Approximate values: calculated results with some random noise added.

Our approximate HSE estimate of the metastable (2+/1+) defect level above the top of the valence band for S on N's site next to interstitial F in wurtzite GaN (P63mc) (remark: the host may rearrange around S_N–F_i(+2)) is 0.9 eV.
For a defect pair of scandium incorporated on the hafnium sublattice and sulfur incorporated on the oxygen sublattice in monoclinic HfO2 (remark: S_O–Sc_Hf(+5) may not be converged; a level of S_O–Sc_Hf may be missing), approximate HSE gives the metastable (5+/4+) defect level above the top of the valence band as about 1.86 eV.
The approximate r²SCAN value of the metastable (0/1-) defect level above the top of the valence band for a defect pair of titanium incorporated on the gallium sublattice and carbon incorporated on the oxygen sublattice in β-Ga2O3 (C2/m, No. 12) is 2.12 eV.
Within approximate HSE, the metastable (1-/2-) defect level above the top of the valence band for Na on Cd's site next to a vacancy of Cd in zinc-blende CdTe (F-43m) comes to about 1.2 eV.
Property: metastable (3-/4-) defect level above the top of the valence band; system: a defect pair of tin incorporated on the hafnium sublattice and tin incorporated on the hafnium sublattice in monoclinic HfO2 (remark: some electrons of Sn_Hf–Sn_Hf(-4) may be the host's own; the host may rearrange around Sn_Hf–Sn_Hf(-4)); approximate HSE value: 4.43 eV.
For a defect pair of silicon incorporated on the yttrium sublattice and silicon incorporated on the yttrium sublattice in bixbyite Y2O3 (remark: the host may rearrange around Si_Y–Si_Y(0)), we find the approximate r²SCAN metastable (1+/0) defect level above the top of the valence band to be about 3.51 eV.
Note that the approximate r²SCAN metastable (2-/3-) defect level above the top of the valence band for P on Si's site next to a vacancy of Si in HfSiO4 (I41/amd) (remark: P_Si–v_Si(-3) may not be converged; P_Si–v_Si can rearrange into a lower defect) is about 2.28 eV.
With approximate HSE, the metastable (4+/3+) defect level above the top of the valence band for a defect pair of germanium incorporated on the zirconium sublattice and carbon incorporated on the oxygen sublattice in monoclinic ZrO2 (P21/c, No. 14) is about 2.59 eV.
What does approximate HSE give for the metastable (1-/2-) defect level above the top of the valence band of a defect pair of fluorine at an interstitial site and aluminum incorporated on the hafnium sublattice in m-HfO2 (remark: Al_Hf–F_i can rearrange into a lower defect)? 1.99 eV.
The approximate HSE result for the metastable (1+/0) defect level above the top of the valence band of Mg on Al's site next to N on O's site in rhombohedral LaAlO3 (R-3c) (remark: Mg_Al–N_O(+1) has rearranged away from the named sites; the host may rearrange around Mg_Al–N_O(+1); Mg_Al–N_O(0) is lower with its parts further apart) is about 1.5 eV.
Estimated metastable (1+/0) defect level above the top of the valence band for a defect pair of hydrogen at an interstitial site and magnesium incorporated on the hafnium sublattice in m-HfO2 (remark: the host may rearrange around Mg_Hf–H_i(+1)) (approximate r²SCAN): 0.13 eV.
